# Predictions of a model fitted to DFT for real and hypothetical materials (not calculations)

compound; space group; system; theory; remark; result
Co3Ti/Al2O3 interface; -; -; ML-r2SCAN; "a learned potential made the glass; this method failed a lab check"; effective work function of the metal on the dielectric 4.19 eV
CrRuF6; R-3; -; ML-HSE06; -; estimated band gap 2.51 eV
C19H12IP3O; P-1; -; ML-r²SCAN+rVV10; -; effective mass (holes) 8.0 m_e
Ni; P6_3/mmc; dilute F on a lattice site (F_Ni); ML-r²SCAN+rVV10; -; E_sol relative to the pure solute element 0.53 eV
BaNb2O6; P-31m; -; ML-r2SCAN; -; effective mass (holes) 1.71 m_e
Ag3Bi3NpS8; R-3m; 300 K; ML-r2SCAN; -; phonon thermal conductivity of the isotopically pure crystal 0.69 W/m·K
AuSn2S3F6; Cm; -; ML-r2SCAN; -; m_e* 3.4 m_e
Sr4TeSe3; P2/c; -; ML-r²SCAN+rVV10; without LO-TO splitting; top zone-centre optical mode 170 cm⁻¹